These calculated values have been blurred a little, so none is exact

tetragonal O4SiZr (space group I4_1/amd), vacancy-H pair (V_O–H_i) by approximate HSE06 hybrid DFT (remark: the atom fills the vacancy) -> trap depth E_c − E_t (+3/+1) 3.51 eV
HfZrO4 (space group Pc), C on O's site next to La on Hf's site, an ordered alloy by approximate HSE06 hybrid DFT -> E_b ((C_O–La_Hf)^{-3} from C_O^{-2} + La_Hf^{-1}, positive if bound) -0.68 eV
cassiterite (O2Sn), Ga-on-Sn substitution (GaSn) by approximate HSE06 hybrid DFT -> trap level E_t − E_v (+1/0) 0.61 eV
m-HfO2, Nb-Zr pair (NbHf–ZrHf) by approximate HSE06 hybrid DFT -> E_b ((Nb_Hf–Zr_Hf)^{0} from Nb_Hf^{0} + Zr_Hf^{0}, positive if bound) 0.13 eV
corundum (Al2O3), Cl-Zr pair (ClO–ZrAl) by approximate HSE06 hybrid DFT (remark: Cl_O–Zr_Al(-1) has rearranged away from the named sites; the host may rearrange around Cl_O–Zr_Al(-1)) -> E_b ((Cl_O–Zr_Al)^{-1} from Cl_O^{+1} + Zr_Al^{-1} + e⁻, positive if bound) 2.21 eV
zinc blende AsGa, diffusion of the Se_As-V_As complex, doubly positive by approximate r2SCAN meta-GGA (remark: The guest and the vacancy have formal charges of one sign, so they may repel, and be kept together only by the definition) -> 3D migration barrier 2.61 eV
bixbyite O3Y2, In interstitial migration, singly positive by approximate r2SCAN meta-GGA -> 3D migration barrier 0.62 eV
α-quartz GeO2 (space group P3121), Si on Ge's site next to Y on Ge's site by approximate HSE06 hybrid DFT (remark: Si_Ge–Y_Ge can rearrange into a lower defect; Y_Ge can rearrange into a lower defect) -> E_b (E_F = E_v + E_g/2, positive if bound) 0.61 eV